1. cubic Mn1 Ni3 [Pm-3m]: ML-r2SCAN (remark: without LO-TO splitting) highest-frequency Γ mode without LO–TO splitting 287 1/cm
2. rhombohedral Al1 Bi1 O3 [R-3]: ML-r2SCAN (remark: without LO-TO splitting) highest-frequency Γ mode without LO–TO splitting 738 1/cm
3. EuMgH4 [Cmc21]: ML-r2SCAN (remark: without LO-TO splitting) highest-frequency Γ mode without LO–TO splitting 1435 1/cm
4. cubic Au1 Ba2 Pt1 [Fm-3m]: ML-r2SCAN+rVV10 (remark: without LO-TO splitting) highest-frequency Γ mode without LO–TO splitting 105 1/cm